Surrogate-model predictions (not simulated directly).

crystal  symmetry  method  highest phonon frequency ω_max [1/cm]
SnGeO3  P2/c  ML-DFT (r2SCAN)  884
GaAl₂P₃  Cc  ML-DFT (r2SCAN)  481
V3Rh  P-1  ML-DFT (r2SCAN)  342
HgBrO2  P21/c  ML-r2SCAN+rVV10  754
BiIn3Se6  R-3m  ML-r2SCAN+rVV10  218
C₁₂OBr₁₀  P1̄  ML-DFT (r2SCAN)  1650
Fr₂Sc₆Si₁₂B  P6mm  ML-DFT (r2SCAN)  642
NdHg₃  P6₃/mmc  ML-DFT (r2SCAN)  129